Rough figures, taken from calculations and perturbed at random

formula  symmetry  case  method  remark  result
4H-silicon carbide  -  oxygen interstitial complexed with a beryllium-on-silicon substitution  approximate hybrid DFT (HSE06)  Be_Si–O_i can rearrange into a lower defect  acceptor ionization energy (-1/0) 1.62 eV
monoclinic HfO2  P21/c  S on O's site next to a vacancy of O  approximate hybrid DFT (HSE06)  S_O–v_O(+6) is lower with its parts further apart; S_O–v_O(+6) has rearranged away from the named sites; S_O–v_O(+6) may not be converged; the host may rearrange around S_O–v_O(+6); a level of S_O–v_O may be missing  (+4/+6) level relative to the valence band maximum 0.81 eV